Estimated by a model fitted to DFT

estimated r²SCAN+rVV10 gives the cubic ScSb (100)/monoclinic Li₃TaO₄ (001) interface (remark: this method failed a lab check: work of separation) a work of separation of 1.1 J/m^2.

estimated r²SCAN+rVV10 predicts that Fd-3m ScNi2(110) on P63/m Si3N4(10-10) (remark: this method failed a lab check: work of separation) has a work of separation of 3.3 J/m^2.

estimated r²SCAN+rVV10 predicts that the CsCl-type TbZn (111)/cubic BaZrO₃ (100) interface (remark: this method failed a lab check: work of separation) has a work of separation of 2 J/m^2.

estimated r²SCAN+rVV10 predicts that the hexagonal Ti (101̄0)/tetragonal Ti₅Te₄ (100) interface has a work of separation of 1.9 J/m^2.

estimated r²SCAN+rVV10 gives P4/mmm CoPt(100) on I4/mcm Mo2B(001) a work of separation of 5 J/m^2.

estimated r²SCAN+rVV10 predicts that the tetragonal Ta₂Se (001)/tetragonal KAlF₄ (001) interface (remark: this method failed a lab check: work of separation) has a work of separation of 0.1 J/m^2.

estimated r²SCAN+rVV10 gives the orthorhombic KO (110)/trigonal La₂O₂Se (011̄1) interface a work of separation of 0.7 J/m^2.

estimated r²SCAN+rVV10 gives the orthorhombic Cu₃Ge (100)/tetragonal NbPd₃ (101) interface a work of separation of 3.4 J/m^2.

estimated r²SCAN+rVV10 gives the hexagonal Tm (101̄1)/cubic ZrRu (100) interface a work of separation of 4.2 J/m^2.

estimated r²SCAN+rVV10 gives the tetragonal HfSiS (001)/monoclinic SrSiO₃ (111̄) interface (remark: this method failed a lab check: work of separation) a work of separation of 0.8 J/m^2.

estimated r²SCAN+rVV10 predicts that the hexagonal V₂AlC (0001)/orthorhombic Gd₃NbO₇ (100) interface (remark: this method failed a lab check: work of separation) has a work of separation of 2 J/m^2.

estimated r²SCAN+rVV10 gives the B2 HoMg (100)/cubic ScSe (100) interface a work of separation of 1.7 J/m^2.